Surrogate-model predictions

RbGeI3 (110) (Pm-3m)/LaCuOSe (100) (P4/nmm) by ML-r²SCAN+rVV10 → ideal work of separation 0.33 J/m^2
Pm-3m LiTl(110) on Fm-3m CaTe(100) by ML-r²SCAN+rVV10 (remark: this method failed a lab check: work of separation) → ideal work of separation 0.49 J/m^2
LaMg2 (100) (Fd-3m)/CoGe (110) (C2/m) by ML-r²SCAN+rVV10 → ideal work of separation 2.87 J/m^2
YGe (001) (Cmcm)/CaMg2Sb2 (0001) (P-3m1) by ML-r²SCAN+rVV10 (remark: this method failed a lab check: work of separation) → ideal work of separation 1.15 J/m^2
Pt2Si (100) (I4/mmm)/PtSi (011) (Pnma) by ML-r²SCAN+rVV10 → ideal work of separation 2.58 J/m^2
ZnSiO3 (100) (C2/c)/MgB4 (001) (Pnma) by ML-r²SCAN+rVV10 → ideal work of separation 2.45 J/m^2
ThSiO4 (100) (I41/amd)/MoTe2 (0001) (P63/mmc) by ML-r²SCAN+rVV10 → ideal work of separation 0.4 J/m^2
Ni3N (0001) (P6322)/Si (111) (Fd-3m) by ML-r²SCAN+rVV10 (remark: this method failed a lab check: work of separation) → ideal work of separation 3.93 J/m^2
LaS (100) (Fm-3m)/Sn (101) (I41/amd) by ML-r²SCAN+rVV10 → ideal work of separation 1.29 J/m^2
SrNiF6 (11-20) (R-3m)/BaF2 (110) (Fm-3m) by ML-r²SCAN+rVV10 → ideal work of separation 0.38 J/m^2
Fm-3m TaN(100) on Cmc21 MoP2(010) by ML-r²SCAN+rVV10 → ideal work of separation 1.87 J/m^2
Y (0001)/Al-terminated LiAlO2 (101) (γ-LiAlO2 structure) by ML-r²SCAN+rVV10 (remark: this method failed a lab check: a work of adhesion's change between two substrates) → ideal work of separation 2.54 J/m^2
LiRhO2 (10-14) (R-3m)/BaZnOS (010) (Cmcm) by ML-r²SCAN+rVV10 → ideal work of separation 0.75 J/m^2
Cu (111) (Fm-3m)/BiVO4 (11-1) (C2/c) by ML-r²SCAN+rVV10 (remark: this method failed a lab check: work of separation) → ideal work of separation 0.86 J/m^2
Sc2C (0001) (P-3m1)/CsO (010) (Immm) by ML-r²SCAN+rVV10 (remark: this method failed a lab check: work of separation) → ideal work of separation 3.94 J/m^2
Ca (111) (Fm-3m)/YPO4 (100) (I41/amd) by ML-r²SCAN+rVV10 (remark: this method failed a lab check: work of separation) → ideal work of separation 1.12 J/m^2
I4/mcm Ta2Si(101) on Pm-3m PrMg(100) by ML-r²SCAN+rVV10 → ideal work of separation 2.7 J/m^2
NiF2 (100) (P42/mnm)/FeSi (110) (P213) by ML-r²SCAN+rVV10 → ideal work of separation 0.84 J/m^2
PrH2 (111) (Fm-3m)/Al (100) (Fm-3m) by ML-r²SCAN+rVV10 → ideal work of separation 1.37 J/m^2
CoGe2 (110) (Cmce)/CdGeAs2 (100) (I-42d) by ML-r²SCAN+rVV10 (remark: this method failed a lab check: work of separation) → ideal work of separation 1.87 J/m^2
CdSiAs2 (101) (I-42d)/CuInSe2 (101) (I-42d) by ML-r²SCAN+rVV10 → ideal work of separation 0.54 J/m^2
NdPt2 (100) (Fd-3m)/PtSn (10-10) (P63/mmc) by ML-r²SCAN+rVV10 → ideal work of separation 2.65 J/m^2
Fm-3m TiN(100) on R-3m RbLuSe2(0001) by ML-r²SCAN+rVV10 (remark: this method failed a lab check: work of separation) → ideal work of separation 0.23 J/m^2
TaNi2 (001) (I4/mmm)/HfSiO4 (110) (I41/amd) by ML-r²SCAN+rVV10 (remark: this method failed a lab check: work of separation) → ideal work of separation 1.22 J/m^2